Rough figures, taken from calculations and perturbed at random.

Checked the approximate r2SCAN+rVV10 work of interfacial separation per unit area for tungsten(110) deposited on Li-terminated lithium aluminate (101) (remark: this method failed a lab check: a work of adhesion's change between two substrates) and got 1.18 J/m2.
For Cu3Au(111) deposited on ruthenium dioxide (101), the approximate r2SCAN+rVV10 work of interfacial separation per unit area is 2.26 J/m2.
The entry for P-6m2 tantalum nitride (11-20) on a R-3m boron(10-11) substrate (remark: this method failed a lab check: work of separation) records the approximate r2SCAN+rVV10 interface separation energy as about 4.0 J/m2.
With exchange and correlation described by approximate r2SCAN+rVV10, the work of interfacial separation per unit area for Ce(001) on KBr(110) (rock salt structure) (remark: this method failed a lab check: a work of adhesion's change between two substrates) is about 0.28 J/m2.
Applied to Pnma NiSi(001) on C2 Ni5Ge3(001), approximate r2SCAN+rVV10 gives the interface separation energy as about 3.78 J/m2.
